Approximate values from a learned model for possibly hypothetical materials (not calculations).

- YHfNbO<sub>6</sub> (yttrium hafnium niobium oxide) (P2/c, monoclinic), (111)-oriented surface, from the bulk band edges: ML-HSE06 ionisation energy 8.05 eV
- CaLu<sub>2</sub>O<sub>4</sub> (calcium lutetium oxide) (Pnma, orthorhombic), (100)-oriented surface, from the bulk band edges: ML-r2SCAN ionisation energy 4.32 eV
- AgInO(SeO4) (C2/c), (110) surface, from the bulk band edges: ML-r2SCAN ionisation energy 6.90 eV
- ordered Mg<sub>1.5</sub>Cd<sub>1.5</sub>Se<sub>3</sub>S(11-20) surface (R3m, rhombohedral), from the bulk band edges: ML-HSE06 ionisation energy 5.68 eV
- CsRbSe (cesium rubidium selenide) (P4/nmm, tetragonal), (001)-oriented surface, from the bulk band edges: ML-HSE06 ionisation energy 3.22 eV
- Gd<sub>5</sub>V<sub>2</sub>O<sub>12</sub> (gadolinium vanadium oxide) (C2, monoclinic), (100)-oriented surface, from the bulk band edges: ML-r²SCAN+U ionisation energy 2.99 eV
- MnThSe<sub>3</sub> (manganese thorium selenide) (Cmcm, orthorhombic), (011)-oriented surface, from the bulk band edges: ML-r²SCAN+rVV10 ionisation energy 5.55 eV
- Zn<sub>2</sub>VO<sub>9</sub>Ag<sub>2</sub>(010) surface (Cc, monoclinic), from the bulk band edges: ML-r²SCAN+U ionisation energy 6.54 eV